Rough figures, taken from calculations and perturbed at random

According to approximate HSE, C on Al's site next to Si on Al's site in alpha-Al2O3 (R-3c) (remark: the host may rearrange around C_Al(-2)) has a pair binding energy (C(Al)²⁻ + Si(Al)⁺ ⇌ (C(Al)–Si(Al))⁻, positive if bound) of 1.78 eV. At the approximate HSE level, Al on the Zn site next to Na on the Zn site in ZnO (remark: a level of Na_Zn may be missing) shows a pair binding energy (Al(Zn)⁺ + Na(Zn)⁻ ⇌ (Al(Zn)–Na(Zn))⁰, positive if bound) of -0.14 eV. According to approximate HSE, Mg on the Zr site next to N on the O site in baddeleyite (ZrO₂) has an E(0/+) - E_VBM of 2.38 eV. According to approximate r²SCAN, Ni migration by the interstitial mechanism in In2O3 (Ia-3) (bixbyite, charge +2, unpaired electrons: 2) has a migration barrier for 3D percolation of 0.72 eV.